Approximate values from a learned model for known or invented materials (not calculations)

We ran ML-r2SCAN+rVV10 with HSE06 band edges on the monoclinic titanium trisulfide (10-1)/rock-salt cadmium oxide (100) interface and found that its hole barrier from TiS<sub>3</sub> into CdO is 0.65 eV.
When the zircon-type zirconium silicate (110)/tetragonal AgYTe<sub>2</sub>(100) interface, coincidence cell 2 is calculated with ML-r2SCAN+rVV10 with HSE06 band edges, the hole barrier from ZrSiO<sub>4</sub> into AgYTe<sub>2</sub> is -4.13 eV.
We ran ML-r2SCAN+rVV10 with HSE06 band edges on the cubic ScNiSb(110)/cubic indium antimonide (110) interface and found that its hole barrier from ScNiSb into InSb is 0.57 eV.
When the rhombohedral SrZrN<sub>2</sub>(10-14)/cubic strontium telluride (100) interface is calculated with ML-r2SCAN+rVV10 with HSE06 band edges, the hole barrier from SrZrN<sub>2</sub> into SrTe is 0.39 eV.
When P4/nmm BiOF(001) on F-43m AlP(110) is calculated with ML-r2SCAN+rVV10 with HSE06 band edges, the hole barrier from BiOF into AlP is -3.02 eV.
When F-43m GaAs(110) on I-42d CdSnAs2(110) is calculated with ML-r2SCAN+rVV10 with HSE06 band edges, the hole barrier from GaAs into CdSnAs<sub>2</sub> is 0.02 eV.
We ran ML-r2SCAN+rVV10 with HSE06 band edges on the cubic indium antimonide (110)/rutile cobalt(II) fluoride (100) interface and found that its hole barrier from InSb into CoF<sub>2</sub> is 2.75 eV.
When the orthorhombic zinc germanium nitride (100)/cubic hafnium oxide (110) interface, coincidence cell 2 is calculated with ML-r2SCAN+rVV10 with HSE06 band edges, the hole barrier from ZnGeN<sub>2</sub> into HfO<sub>2</sub> is 1.62 eV.
We ran ML-r2SCAN+rVV10 with HSE06 band edges on the orthorhombic dicalcium silicate (010)/hexagonal aluminum nitride (10-10) interface and found that its hole barrier from Ca<sub>2</sub>SiO<sub>4</sub> into AlN is -0.96 eV.
We ran ML-r2SCAN+rVV10 with HSE06 band edges on the trigonal titanium disulfide (0001)/trigonal BaMg<sub>2</sub>As<sub>2</sub>(0001) interface and found that its hole barrier from TiS<sub>2</sub> into BaMg<sub>2</sub>As<sub>2</sub> is -0.10 eV.
When the rhombohedral TlErS<sub>2</sub>(0001)/cubic gallium phosphide (110) interface is calculated with ML-r2SCAN+rVV10 with HSE06 band edges (remark: 4f levels left out), the hole barrier from TlErS<sub>2</sub> into GaP is 1.13 eV.
When P212121 Rb2S5(001) on P63/mmc BaAgP(11-20) is calculated with ML-r2SCAN+rVV10 with HSE06 band edges, the hole barrier from Rb<sub>2</sub>S<sub>5</sub> into BaAgP is -1.83 eV.
When the hexagonal sodium arsenide (0001)/cubic silver bromide (100) interface is calculated with ML-r2SCAN+rVV10 with HSE06 band edges, the hole barrier from Na<sub>3</sub>As into AgBr is 0.99 eV.
When the cubic silicon(100)/rhombohedral yttrium oxyfluoride (0001) interface, coincidence cell 3 is calculated with ML-r2SCAN+rVV10 with HSE06 band edges, the hole barrier from Si into YOF is 3.64 eV.
When the tetragonal magnesium fluoride (100)/trigonal tin disulfide (0001) interface is calculated with ML-r2SCAN+rVV10 with HSE06 band edges, the hole barrier from MgF<sub>2</sub> into SnS<sub>2</sub> is -4.22 eV.
We ran ML-r2SCAN+rVV10 with HSE06 band edges on Pnma GdScO3(001) on Fddd Sc2Se3(001) (remark: 4f levels left out) and found that its hole barrier from GdScO<sub>3</sub> into Sc<sub>2</sub>Se<sub>3</sub> is -1.89 eV.
We ran ML-r2SCAN+rVV10 with HSE06 band edges on I4/mmm Ba2ZrO4(110) on P-3m1 BaMg2Sb2(0001) and found that its hole barrier from Ba<sub>2</sub>ZrO<sub>4</sub> into BaMg<sub>2</sub>Sb<sub>2</sub> is -3.04 eV.
We ran ML-r2SCAN+rVV10 with HSE06 band edges on the cubic rubidium hydride (100)/rhombohedral CaPdF<sub>6</sub>(01-12) interface and found that its hole barrier from RbH into CaPdF<sub>6</sub> is 3.28 eV.
When the PbFCl-type barium hydride bromide (101)/tetragonal bismuth oxyselenide (103) interface is calculated with ML-r2SCAN+rVV10 with HSE06 band edges, the hole barrier from BaHBr into Bi<sub>2</sub>O<sub>2</sub>Se is -0.83 eV.
When the ε-GaSe(0001)/tetragonal Zr<sub>3</sub>GeO<sub>8</sub>(101) interface is calculated with ML-r2SCAN+rVV10 with HSE06 band edges, the hole barrier from GaSe into Zr<sub>3</sub>GeO<sub>8</sub> is 1.60 eV.
We ran ML-r2SCAN+rVV10 with HSE06 band edges on the tetragonal magnesium hydride (100)/cubic germanium(100) interface and found that its hole barrier from MgH<sub>2</sub> into Ge is -3.31 eV.
We ran ML-r2SCAN+rVV10 with HSE06 band edges on the tetragonal bismuth oxyselenide (103)/cubic silver hexafluoroantimonate (110) interface and found that its hole barrier from Bi<sub>2</sub>O<sub>2</sub>Se into AgSbF<sub>6</sub> is 1.67 eV.
When the tetragonal InGaSb<sub>2</sub>(100) [zincblende (110)]/wurtz-stannite AgCd<sub>2</sub>GaS<sub>4</sub>(100) interface is calculated with ML-r2SCAN+rVV10 with HSE06 band edges, the hole barrier from InGaSb<sub>2</sub> into AgCd<sub>2</sub>GaS<sub>4</sub> is 1.63 eV.
We ran ML-r2SCAN+rVV10 with HSE06 band edges on the half-Heusler TaRuSb(110)/X<sub>1</sub>-La<sub>2</sub>SiO<sub>5</sub>(100) interface and found that its hole barrier from TaRuSb into La<sub>2</sub>SiO<sub>5</sub> is 3.76 eV.
We ran ML-r2SCAN+rVV10 with HSE06 band edges on the cubic bismuth orthosilicate (110)/loellingite iron diarsenide (010) interface and found that its hole barrier from Bi<sub>4</sub>Si<sub>3</sub>O<sub>12</sub> into FeAs<sub>2</sub> is -1.89 eV.
When the monoclinic ditellurium pentoxide (001)/rhombohedral Sr<sub>3</sub>P<sub>2</sub>O<sub>8</sub>(0001) interface is calculated with ML-r2SCAN+rVV10 with HSE06 band edges, the hole barrier from Te<sub>2</sub>O<sub>5</sub> into Sr<sub>3</sub>P<sub>2</sub>O<sub>8</sub> is -1.71 eV.
When the columbite calcium metaniobate (100)/rhombohedral antimony triiodide (0001) interface is calculated with ML-r2SCAN+rVV10 with HSE06 band edges, the hole barrier from CaNb<sub>2</sub>O<sub>6</sub> into SbI<sub>3</sub> is 0.43 eV.
When the orthorhombic Ca<sub>3</sub>VN<sub>3</sub>(100)/hexagonal indium nitride (0001)A interface is calculated with ML-r2SCAN+rVV10 with HSE06 band edges, the hole barrier from Ca<sub>3</sub>VN<sub>3</sub> into InN is 0.70 eV.
When the trigonal Ge<sub>2</sub>As<sub>2</sub>Te<sub>5</sub>(0001)/monoclinic arsenic telluride (100) interface is calculated with ML-r2SCAN+rVV10 with HSE06 band edges, the hole barrier from Ge<sub>2</sub>As<sub>2</sub>Te<sub>5</sub> into As<sub>2</sub>Te<sub>3</sub> is 0.18 eV.
When the cubic cadmium telluride (110)/tetragonal CuBSe<sub>2</sub>(101) interface is calculated with ML-r2SCAN+rVV10 with HSE06 band edges, the hole barrier from CdTe into CuBSe<sub>2</sub> is -0.24 eV.
We ran ML-r2SCAN+rVV10 with HSE06 band edges on the cubic lead titanate (100)/tetragonal zirconia(001) interface and found that its hole barrier from PbTiO<sub>3</sub> into ZrO<sub>2</sub> is 1.77 eV.
We ran ML-r2SCAN+rVV10 with HSE06 band edges on R3m InSe(0001) on Fddd SrN6(011), fit 3 and found that its hole barrier from InSe into SrN<sub>6</sub> is 1.32 eV.